Approximate values from a learned model (not simulated directly):

ML-r2SCAN meta-GGA gives the Mo3Nb/amorphous ZrO2 interface, with 4.5 O/nm² at the interface (remark: a learned potential made the glass) a unrelaxed work of separation of 3.23 J/m². ML-r2SCAN+rVV10 gives 55Ga2O3·45ZrO2 glass (remark: a learned potential made the glass) a Young's modulus of 120 GPa. ML-r2SCAN meta-GGA predicts that the (11-20) Hg2V9B16 surface [P-3m1] has a work function of 4.57 eV. ML-r2SCAN meta-GGA gives NiAl on InAlP2(001) an interface energy of 1.10 J/m². ML-RPBE gives the (100) SnMg2GeAs4 surface [I-4] an adsorption energy of H by RPBE of 0.12 eV. ML-r2SCAN meta-GGA gives TaPaO5 [Pbcm] a mean lattice thermal conductivity with one isotope of each element at 300 K by the Boltzmann equation in r2SCAN of 6.0 W/(m K). ML-r2SCAN+rVV10 with HSE06 band edges predicts that a film of Mo2N(001) on Si(100), fit 3 (remark: this method failed a lab check) has an electron barrier of 0.69 eV. ML-HSE06 with spin–orbit coupling predicts that the InAlP (In content 56.25%)/GaAs interface on AlAs0.6875P0.3125(001) (remark: this method failed a lab check) has an electron barrier from the first layer into the second of -0.10 eV. ML-HSE06 with spin–orbit coupling gives the InGaAs (In content 87.5%)/InGaAs (In content 25%) interface on In0.625Al0.375As(001) (remark: this method failed a lab check) an electron barrier from the first layer into the second of 0.19 eV. ML-DD-RSH-CAM gives a Nb-on-Zr antisite in NbZrO4 [C2/c] (remark: further charges may be stable) a transition level above valence band (+1/0) of 1.30 eV. ML-r2SCAN meta-GGA predicts that Ag3AsS4 [I-42m] has a static permittivity of 11.3. ML-r2SCAN+rVV10 with HSE06 band edges gives a film of Mo2N(001) on PbF2(111), fit 2 (remark: this method failed a lab check) an electron barrier of 1.44 eV. ML-r2SCAN meta-GGA gives SnSr2S3F2 [Pnma] (at a temperature of 300 K) an isotopically pure lattice thermal conductivity of 2.10 W/(m K). ML-HSE06 hybrid DFT predicts that interstitial Cd in Cd2MnS3 [Cm] (remark: further charges may be stable) has a transition level above valence band (+1/0) of 2.15 eV. ML-r2SCAN meta-GGA predicts that TiO_x-inserted amorphous SiO2/HfO2 (remark: a learned potential made the glass; this method failed a lab check; the HfO2 is largely crystalline) has a threshold shift of -0.090 V. ML-r2SCAN meta-GGA gives Au4Ag5Zn10Dy5 [C2/m] an energy of formation of -0.44 eV/atom. ML-r2SCAN meta-GGA predicts that the (0001) surface of Ca8Y12Sb6Ir4C5 [R3m] has a surface energy of 0.72 J/m2. ML-r2SCAN+rVV10 gives Ta15Si18C67 glass (2.076 g/cc) (remark: a learned potential made the glass) a Young's modulus of 160 GPa. ML-r2SCAN+rVV10 with HSE06 band edges gives a film of IrO2(100) on BiOI(001) (remark: this method failed a lab check) an electron barrier of 0.23 eV. ML-r2SCAN with HSE06's shift gives amorphous Hf82Zr11Al7 oxide (remark: a learned potential made the glass; this method failed a lab check) a predicted Tauc gap of 5.40 eV. ML-r2SCAN+rVV10 predicts that the CaS(100)/NiF2(100) interface (remark: this method failed a lab check) has a work of separation of 0.69 J/m². ML-r2SCAN meta-GGA gives Fe75Ba15Co5B5 glass (remark: a learned potential made the glass; the modulus is about 15% above a fully relaxed glass's) a Young's modulus of 63 GPa. ML-r2SCAN+rVV10 with HSE06 band edges gives NiAl(110) on an orthorhombic perovskite-structured CaTiO3(100) substrate an electron barrier of 0.10 eV. ML-r2SCAN+rVV10 gives the (0001) surface of Pt2Se [R-3m] a work function of 5.23 eV. ML-r2SCAN+rVV10 gives the PdSi(011)/Ge2Sb2Te5(0001) interface (remark: this method failed a lab check) a work of separation of 0.69 J/m². ML-HSE06 hybrid DFT predicts that Zr-site vanadium in ZrO2 [P21/c] (remark: further charges may be stable) has a transition level above valence band (+1/0) of 1.65 eV. ML-HSE06 with spin–orbit coupling predicts that Si0.125Ge0.8125Sn0.0625/Si0.71875Ge0.28125 on GaAs(110) (remark: this method failed a lab check) has an electron barrier from the first layer into the second of -0.24 eV. ML-r2SCAN meta-GGA predicts that the largely disordered Ca3Mo/amorphous ZrO2 interface, with 7 O/nm² at the interface (remark: a learned potential made the glass) has a unrelaxed work of separation of 3.48 J/m². ML-r2SCAN+rVV10 gives 77WO3·23HfO2 glass (remark: a learned potential made the glass) a density of 5.88 g/cm³. ML-r2SCAN+U and HSE06 predicts that Cu3Fe2GaO6 [P-42m] has an electronic permittivity of 5.30. ML-r2SCAN+rVV10 gives a neutral Ba vacancy in AlPtBa [P-6m2] (Ba-rich regime) a defect formation energy of 2.95 eV. ML-r2SCAN, quasi-harmonic to first order gives Mg6AcCa3Ge6 [I4cm] a mean linear thermal expansion at 300 K by r2SCAN of 15.8 10⁻⁶/K.